| formula | space group | case | theory | median speed of heat-carrying phonons [km/s] |
|---|---|---|---|---|
| RbOBr | Pmmn | at 300 K | ML-r²SCAN+rVV10 | 1.64 |
| SrBaSbF | P4/nmm | at 300 K | ML-DFT (r2SCAN) | 1.77 |